Machine-learning estimates, not calculations

According to ML-predicted hybrid DFT (HSE06), P on Ge's site next to Pd on Si's site in zinc-blende SiGe (F-43m) (an ordered alloy) (remark: shallow levels aren't counted) has a (0/−) thermodynamic transition level above the valence band edge of 0.66 eV.

According to ML-hybrid DFT (HSE06), the (F_O + Mo_Sn) complex in rutile SnO₂ (remark: shallow levels aren't counted) has a (3+/2+) thermodynamic transition level above the valence band edge of 1.61 eV.

At the surrogate hybrid DFT (HSE06) level, the (V_As + Clᵢ) complex in GaAs (remark: shallow levels aren't counted) shows a (−/2−) thermodynamic transition level above the valence band edge of 1.21 eV.

According to ML-hybrid DFT (HSE06), the (Ti_Hf + Naᵢ) complex in zircon-type HfSiO₄ (remark: shallow levels aren't counted) has a (+/0) thermodynamic transition level above the valence band edge of 3.21 eV.